Surrogate-model predictions

Within ML-estimated r2SCAN+rVV10, trigonal SiO2(01-11) on Pb2O3(100) is found to have a work of separation of 0.8 J/m².